Compound; Space group; Functional; Effective mass of holes [m0]
LiYBe2H8; P-3m1; ML-r2SCAN meta-GGA; 0.9
BaThF6 (barium thorium fluoride); No. 225; ML-r2SCAN meta-GGA; 6